Estimated by a model fitted to DFT

When an interstitial Co atom immediately neighbouring O on the Hf sublattice in monoclinic HfO2 (space group P21/c) is calculated with surrogate HSE06 (remark: shallow levels aren't counted), the +2/+1 level, VBM-referenced is 2.16 eV.
We ran surrogate HSE06 on one Ge atom in place of a host Si atom and a single P atom replacing Si side by side in low quartz (SiO2) (remark: shallow levels aren't counted) and found that its (+1/-1) level measured from the valence band maximum is 5.52 eV.
When N substituting for O next to S replacing an O atom in rutile GeO2 is calculated with estimated HSE06 (remark: shallow levels aren't counted), the +2/+1 charge-state transition energy above the VBM is 1.09 eV.
We ran ML-HSE06 on a C_As substitution next to substitutional gallium on the arsenic sublattice in zinc-blende GaAs (remark: shallow levels aren't counted) and found that its E(-2/-3) − E_VBM is 1.07 eV.
When As on Al's site next to F on O's site in rhombohedral LaAlO3 (space group R-3c) is calculated with ML-predicted HSE06 (remark: shallow levels aren't counted), the transition level above valence band (+3/+1) is 3.07 eV.
When the nearest-neighbour pair of Ta substituting for Si and substitutional Hf on the Si site in β-Si3N4 is calculated with ML-estimated HSE06 (remark: shallow levels aren't counted), the E(-2/-3) − E_VBM is 5.6 eV.
We ran ML-estimated HSE06 on substitutional P on the Mo site next to Al substituting for Mo in 2H-MoS2 (remark: shallow levels aren't counted) and found that its ε(-1/-2) − E_V is 0.53 eV.
We ran surrogate HSE06 on the complex formed by a sulfur substitutional on carbon and a vanadium substitutional on carbon in 4H-SiC (remark: shallow levels aren't counted) and found that its double donor level (2+/+) above E_v is 1.74 eV.
When interstitial F next to interstitial O in α-Al2O3 is calculated with ML-HSE06 (remark: shallow levels aren't counted), the thermodynamic charge transition level (0/-1) from the valence band is 2.07 eV.
When B occupying one Zn site in the first coordination shell of a single N atom replacing O in wurtzite ZnO is calculated with estimated HSE06 (remark: shallow levels aren't counted), the +3/+1 thermodynamic level (from VBM) is 0.44 eV.
When B on Si's site next to P on O's site in sinoite (Si2N2O) is calculated with ML-predicted HSE06 (remark: shallow levels aren't counted), the (-1/-2) level measured from the valence band maximum is 3.99 eV.
When the Li_Ga substitutional defect directly beside the Ga monovacancy in wurtzite GaN (space group P63mc) is calculated with ML-estimated HSE06 (remark: shallow levels aren't counted), the -1/-2 level, VBM-referenced is 1.89 eV.
When interstitial Fe next to interstitial O in bixbyite In2O3 (space group Ia-3) is calculated with surrogate HSE06 (remark: shallow levels aren't counted), the ε(+2/+1) − E_V is 1.31 eV.
We ran ML-predicted HSE06 on a nearest-neighbor pair of a Li_i interstitial and an extra, interstitial chlorine atom in diamond-cubic Ge (space group Fd-3m) (remark: shallow levels aren't counted) and found that its thermodynamic +1/0 level above the valence band is 0.59 eV.
We ran ML-HSE06 on the C_Si-Co_i pair in diamond cubic Si (space group Fd-3m) (remark: shallow levels aren't counted) and found that its E(+1/0) − E_VBM is 0.9 eV.
We ran estimated HSE06 on the In_W-Ta_W pair in 2H-WSe2 (remark: shallow levels aren't counted) and found that its ε(-1/-2) − E_V is 0.69 eV.